Ba3Ir2Ru4O15 (Immm, orthorhombic) was studied in ML-PBEsol, where its magnetic moment per atom equals 0.001 μ_B/atom. Within ML-r2SCAN, Zr2GeAs (R-3m) is found to have a magnetic moment per atom of 0.000 μ_B/atom.